ML-r2SCAN with HSE06's shift predicts that amorphous Mo84Zr10Si6 oxide (remark: a learned potential made the glass; this method failed a lab check) has a predicted Tauc gap of 4.0 eV. ML-r2SCAN with HSE06's shift predicts that amorphous Si48Y38Fe14 oxide (remark: a learned potential made the glass; this method failed a lab check) has a predicted Tauc gap of 4.8 eV. ML-r2SCAN with HSE06's shift predicts that amorphous aluminum silicon boron oxynitride (Si/(Al+Si+B) = 0.29, B/(Al+Si+B) = 0.27, N/(N+O) = 0.3) (remark: a learned potential made the glass; this method failed a lab check) has a predicted Tauc gap of 5.4 eV. ML-r2SCAN with HSE06's shift gives a-Si₀.₅₉Al₀.₃₆Ca₀.₀₅O₁.₇₇ (remark: a learned potential made the glass; this method failed a lab check) a predicted Tauc gap of 6.6 eV. ML-r2SCAN with HSE06's shift gives amorphous Al56Sr28Ga16 oxide (remark: a learned potential made the glass; this method failed a lab check) a predicted Tauc gap of 4.8 eV. ML-r2SCAN with HSE06's shift predicts that a-Zr₀.₆₉Sr₀.₃₁O₁.₆₉ (remark: a learned potential made the glass; this method failed a lab check) has a predicted Tauc gap of 5.3 eV. ML-r2SCAN with HSE06's shift predicts that a-Y₀.₇₃Hf₀.₁₃La₀.₁Si₀.₀₄O₁.₅₉ (remark: a learned potential made the glass; this method failed a lab check) has a predicted Tauc gap of 5.4 eV. ML-r2SCAN with HSE06's shift predicts that amorphous Ge15Si6Te62S17 (remark: a learned potential made the glass; this method failed a lab check) has a predicted Tauc gap of 0.7 eV. ML-r2SCAN with HSE06's shift predicts that a-Zr₀.₇₇Hf₀.₁₃Ba₀.₀₅Al₀.₀₅O₁.₉₃ (remark: a learned potential made the glass; this method failed a lab check) has a predicted Tauc gap of 5.2 eV. ML-r2SCAN with HSE06's shift gives amorphous Au53La33Hf14 oxide (remark: a learned potential made the glass; this method failed a lab check) a predicted Tauc gap of 3.4 eV. ML-r2SCAN with HSE06's shift gives a-Al₀.₃₇Sn₀.₃₄In₀.₂₉O₁.₆₇ (remark: a learned potential made the glass; this method failed a lab check) a predicted Tauc gap of 2.8 eV. ML-r2SCAN with HSE06's shift predicts that amorphous Bi59Al29Zn12 oxide (remark: a learned potential made the glass; this method failed a lab check) has a predicted Tauc gap of 3.3 eV. ML-r2SCAN with HSE06's shift predicts that amorphous Zr71Al29 oxide (remark: a learned potential made the glass; this method failed a lab check) has a predicted Tauc gap of 5.2 eV. ML-r2SCAN with HSE06's shift predicts that amorphous Te64La29Al7 oxide (remark: a learned potential made the glass; this method failed a lab check) has a predicted Tauc gap of 3.8 eV. ML-r2SCAN with HSE06's shift predicts that a-Si₀.₀₉Se₀.₄₅S₀.₄₆ (remark: a learned potential made the glass; this method failed a lab check) has a predicted Tauc gap of 1.9 eV. ML-r2SCAN with HSE06's shift predicts that a-Zr₀.₅₂Ba₀.₃₃Ti₀.₁₅O₁.₆₇ (remark: a learned potential made the glass; this method failed a lab check) has a predicted Tauc gap of 4.8 eV. ML-r2SCAN with HSE06's shift predicts that a-Ta₀.₈₈Ba₀.₁₂O₂.₃₂ (remark: a learned potential made the glass; this method failed a lab check) has a predicted Tauc gap of 4.7 eV. ML-r2SCAN with HSE06's shift predicts that a-Al₀.₄₃Hf₀.₄₂Ti₀.₁₅O₁.₇₈ (remark: a learned potential made the glass; this method failed a lab check) has a predicted Tauc gap of 4.3 eV. ML-r2SCAN with HSE06's shift predicts that a-Ge₀.₀₆Te₀.₉₄ (remark: a learned potential made the glass; this method failed a lab check) has a predicted Tauc gap of 0.5 eV. ML-r2SCAN with HSE06's shift gives a-Si₀.₅₉Se₀.₄₁ (remark: a learned potential made the glass; this method failed a lab check) a predicted Tauc gap of 1.8 eV. ML-r2SCAN with HSE06's shift gives a-Nb₀.₇Al₀.₂Zr₀.₁O₂.₂₅ (remark: a learned potential made the glass; this method failed a lab check) a predicted Tauc gap of 4.3 eV. ML-r2SCAN with HSE06's shift gives a-In₀.₂₇Si₀.₂₇Te₀.₄₆ (remark: a learned potential made the glass; this method failed a lab check) a predicted Tauc gap of 0.7 eV. ML-r2SCAN with HSE06's shift gives amorphous Zr69Ni31 oxynitride with 5% N (remark: a learned potential made the glass; this method failed a lab check) a predicted Tauc gap of 4.1 eV. ML-r2SCAN with HSE06's shift gives a-Zr₀.₃₆Hf₀.₂₉Al₀.₁₉Ti₀.₁₆O₁.₉₁ (remark: a learned potential made the glass; this method failed a lab check) a predicted Tauc gap of 4.4 eV. ML-r2SCAN with HSE06's shift gives a-Fe₀.₆₁Ge₀.₀₆Sb₀.₂₉Se₀.₀₄ (remark: a learned potential made the glass; this method failed a lab check) a predicted Tauc gap of 2.1 eV. ML-r2SCAN with HSE06's shift predicts that amorphous Si76N16Zr8 oxynitride with 64% N (remark: a learned potential made the glass; this method failed a lab check) has a predicted Tauc gap of 3.6 eV. ML-r2SCAN with HSE06's shift gives a-Ti₀.₇₇Bi₀.₂₃O₁.₈₉ (remark: a learned potential made the glass; this method failed a lab check) a predicted Tauc gap of 3.7 eV. ML-r2SCAN with HSE06's shift predicts that a-Ti₀.₆₇Nb₀.₂₅Ba₀.₀₈O₂.₀₄ (remark: a learned potential made the glass; this method failed a lab check) has a predicted Tauc gap of 4.1 eV. ML-r2SCAN with HSE06's shift gives amorphous phosphorus titanium oxynitride (Ti/(P+Ti) = 0.48, N/(N+O) = 0.23) (remark: a learned potential made the glass; this method failed a lab check) a predicted Tauc gap of 3.5 eV. ML-r2SCAN with HSE06's shift predicts that amorphous silicon yttrium lanthanum oxynitride (Y/(Si+Y+La) = 0.2, La/(Si+Y+La) = 0.09, N/(N+O) = 0.66) (remark: a learned potential made the glass; this method failed a lab check) has a predicted Tauc gap of 4.4 eV. ML-r2SCAN with HSE06's shift gives a-Si₀.₇₇Zn₀.₂₃O₁.₇₇ (remark: a learned potential made the glass; this method failed a lab check) a predicted Tauc gap of 5.0 eV. ML-r2SCAN with HSE06's shift predicts that amorphous Hf43Mg41Zr16 oxynitride with 31% N (remark: a learned potential made the glass; this method failed a lab check) has a predicted Tauc gap of 3.7 eV.